Ca₂ZnAs₂ (calcium zinc arsenide) in Cmc2₁, no. 36 by ML-r2SCAN+rVV10 => electron mass (along c) 0.6 m_e